Task: estimate the ML-LDA result for Ti2V2Mo2Ni (I4/mmm).
Answer: shear modulus G 65 GPa

Task: estimate the ML-r2SCAN+U result for MgCrP2O7 (C2).
Answer: shear modulus G 60 GPa

Q: What does ML-r2SCAN give for CaWN2 (P21/m)?
A: The shear modulus G is 120 GPa.

Q: What does ML-r2SCAN+U give for Ca3Cr2O9 (P-1)?
A: The shear modulus G is 23.8 GPa.

Q: What does ML-r2SCAN+rVV10 give for PdSc2NiS6 (C2/m)?
A: The shear modulus G is 27.3 GPa.

Q: What does ML-r2SCAN give for ScZn2Al2 (I4/mmm)?
A: The shear modulus G is 54 GPa.

Q: What does ML-r2SCAN+rVV10 give for Cu2HgSnTe3O (Cm)?
A: The shear modulus G is 18.5 GPa.

Task: estimate the ML-r2SCAN result for Ca3RuCu2 (Cmcm).
Answer: shear modulus G 21.6 GPa